Estimates, from a fitted model

For each compound: ML-estimated bandgap [eV]; ML-estimated formation energy [eV/atom]; ML-estimated volume per atom [Å³]; ML-estimated thermal conductivity [W/(m K)]
cubic Cs6PS5Br (F-43m, cubic) = 3.06 -1.4 37.6 0.440
Cu(GaO2)2 = 2.66 -1.9 10.30 6.2
YS3 = 2.28 -1.6 21.3 4.08
GeInTe = 0.70 -0.28 29.9 5.1
SrAgOF = 3.01 -2.3 16.43 2.17
Y3P2O8 = 6.02 -3.5 12.49 3.39
Tm3As11 = 0.42 -0.66 21.5 5.2
AuSe4Bi2I = 0.84 -0.24 28.4 0.466
Rb0.4K0.6Fe2Se3 = 0.74 -0.72 25.8 1.90
orthorhombic BaNa2O2 (Ibam, orthorhombic) = 4.35 -2.1 17.12 2.99
Pb0.6Sn0.4S = 0.91 -0.52 25.4 0.54
Dy2.94Gd0.06Mg0.5GeS7 = 2.56 -1.8 21.1 1.04
Cs2Ir0.92Ru0.08O3 = 0.84 -1.4 21.8 1.34
CsYSe3O8 = 4.59 -1.8 17.41 1.33
Sr0.9Cu0.1Se = 2.79 -2.1 29.2 1.91
MgSc1.8Cr0.2Se4 = 2.04 -1.7 24.4 2.68
ScNb4Se8 = 0.15 -1.2 20.9 1.76
Sc6SnTe9Se = 0.51 -1.3 28.6 1.11
K2In2SeO3 = 2.63 -1.7 19.65 2.69
SmZnSeO = 2.62 -2.3 18.64 2.36
Sr3Ca15Al2HgS22 = 3.54 -2.2 23.2 1.73
RbSrCdHO3 = 3.49 -1.9 15.76 1.86
CsCa0.94Tm0.06Cl3 = 7.88 -2.7 31.7 1.10
Ba2CaO2Br2 (I4/mmm) = 4.95 -3.0 24.5 1.26